Q: What does ML-r²SCAN give for Ca3Rh2 (R-3)?
A: The CIELAB lightness is 74.7.

Task: estimate the ML-r²SCAN result for InMgLa4 (C2/m).
Answer: CIELAB lightness 85.1

Task: estimate the ML-r²SCAN result for Sr2Mg2Nb15 (R-3m).
Answer: CIELAB lightness 80.8

Q: What does ML-r²SCAN give for HfZr3Ti8 (R3m)?
A: The CIELAB lightness is 82.6.

Q: What does ML-r²SCAN give for Al12Zn5Ga13Rh3 (Pm)?
A: The CIELAB lightness is 87.1.

Q: What does ML-r2SCAN+rVV10 give for Fr18Sc2Br11Cl6 (Pmmm)?
A: The CIELAB lightness is 35.3.

Task: estimate the ML-r²SCAN result for SrIr2SiAs (P4/mmm).
Answer: CIELAB lightness 71.7

Task: estimate the ML-r²SCAN result for Zr2Ni4Ag3 (C2/m).
Answer: CIELAB lightness 78.9

Q: What does ML-r²SCAN give for Cu4Zn5Ga (Pm)?
A: The CIELAB lightness is 87.1.

Task: estimate the ML-r²SCAN result for Zr3SbAsS (Cmce).
Answer: CIELAB lightness 74.8

Q: What does ML-r²SCAN give for YVCa6 (P4/mmm)?
A: The CIELAB lightness is 83.4.

Q: What does ML-r²SCAN give for La2YMg2 (I4/mmm)?
A: The CIELAB lightness is 83.2.

Q: What does ML-r²SCAN give for Cu4La (I4/m)?
A: The CIELAB lightness is 79.0.

Task: estimate the ML-r²SCAN result for Sc2Pt2Cu3 (C2/m).
Answer: CIELAB lightness 75.9

Task: estimate the ML-r²SCAN result for Ti2AgNiGa4 (Amm2).
Answer: CIELAB lightness 76.0

Task: estimate the ML-r²SCAN result for CaB2C16 (Cm).
Answer: CIELAB lightness 51.7

Task: estimate the ML-r²SCAN result for Sc4Rh2NiAl (R-3m).
Answer: CIELAB lightness 65.9

Q: What does ML-r²SCAN give for Cs2Zn3GdF12 (R-3m)?
A: The CIELAB lightness is 29.3.

Q: What does ML-r²SCAN give for Zn6Ag5In (Immm)?
A: The CIELAB lightness is 90.1.

Task: estimate the ML-r²SCAN result for TaAg4Pd8Rh3 (P4mm).
Answer: CIELAB lightness 84.0

Task: estimate the ML-r²SCAN result for Sr3La8Hf10Sc4Zn5 (P4/mmm).
Answer: CIELAB lightness 81.1

Task: estimate the ML-r²SCAN result for Nb3O8 (R-3).
Answer: CIELAB lightness 42.0

Task: estimate the ML-r²SCAN result for Ni9Bi2Sb (P4/mmm).
Answer: CIELAB lightness 80.6

Q: What does ML-r²SCAN give for BaSm3Ag7Ge6Pt (I4/mmm)?
A: The CIELAB lightness is 73.4.

Task: estimate the ML-r²SCAN result for Sc2Pt4In3 (Cmce).
Answer: CIELAB lightness 76.3

Q: What does ML-r²SCAN give for Zn2Co4Cu5Ni4Pd5 (P4/mmm)?
A: The CIELAB lightness is 84.1.

Q: What does ML-r²SCAN give for Y2Nb2As3 (P-31m)?
A: The CIELAB lightness is 72.7.

Task: estimate the ML-r²SCAN result for TiNiPd2 (I4/mmm).
Answer: CIELAB lightness 82.9

Q: What does ML-r²SCAN give for La5Sm3Y3Si6Rh6 (P4mm)?
A: The CIELAB lightness is 75.6.

Q: What does ML-r²SCAN give for Ti15Al2Pt3Se30 (R3m)?
A: The CIELAB lightness is 66.4.

Q: What does ML-r²SCAN give for ErIr3B2 (P6/mmm)?
A: The CIELAB lightness is 76.7.

Q: What does ML-r²SCAN give for Sc4Pd2SiAl (R-3m)?
A: The CIELAB lightness is 71.0.